Neural-network predictions for known or invented materials (not first-principles results):

When Pt(001) on WO3(−101) (monoclinic tungsten trioxide structure) is calculated with ML-r2SCAN+rVV10 with HSE06 band edges, the n-type SBH is 0.11 eV.
We ran ML-r2SCAN meta-GGA on a neutral arsenic vacancy in monoclinic nickel palladium arsenide (NiPdAs₆) (C2/m) (As-rich) and found that its ΔE_f is 1.23 eV.
When triclinic magnesium tantalum oxide (Mg₅Ta₄O₁₅) (P1) is calculated with ML-r2SCAN meta-GGA, the hole mass is 5.3 m0.
We ran ML-r2SCAN with HSE06 band edges on a sodium substitutional on mercury in tetragonal mercury cadmium zinc sulfide (Hg₂CdZnS₄) (I4̄2m) (under the most favorable growth conditions for the defect) (remark: further charges may be stable) and found that its energy of defect formation with the Fermi level at the gap centre is 0.70 eV.
When the (211) surface plane of tetragonal copper palladium arsenide (CuPd₄As₂) (P4₂/mnm) is calculated with ML-r2SCAN meta-GGA, the *NH₃ adsorption energy ΔE from r2SCAN is -0.82 eV.
We ran ML-r2SCAN meta-GGA on triclinic barium lanthanum gallium telluride (Ba₂LaGaTe₅) (P1̄) and found that its electronic part of the relative permittivity at the r²SCAN level is 7.02.
When monoclinic cobalt bismuth oxide (CoBi₃O₆) (P2/m) is calculated with ML-r2SCAN meta-GGA, the ΔH_f is -1.20 eV atom⁻¹.
We ran ML-r2SCAN+D3 on amorphous As₁₅Ge₆Te₇₉ (remark: a learned potential made the glass) and found that its form. energy is 0.12 eV atom⁻¹.
We ran ML-HSEsol on tetragonal cesium mercury tin selenide (Cs₂HgSnSe₄) (I4̄2m) and found that its static k value is 9.2.
We ran ML-r2SCAN meta-GGA on triclinic VMgCuCaSe₄ (P1̄) and found that its predicted E_g is 0.14 eV.
When the (011̄1) surface plane of trigonal RbPd₇ intermetallic (P3̄m1) is calculated with ML-r2SCAN+rVV10, the specific surface energy is 1.18 J/m^2.
We ran ML-DD-RSH-CAM on a sulfur-on-mercury antisite defect in cubic ordered HgSe₀.₇₅S₀.₂₅ (P4̄3m) (remark: further charges may be stable) and found that its (+1/0) defect level above the top of the valence band is 0.15 eV.